Rb2GeSbI2F7 in Cc by ML-r2SCAN meta-GGA → electron polaron binding 154 meV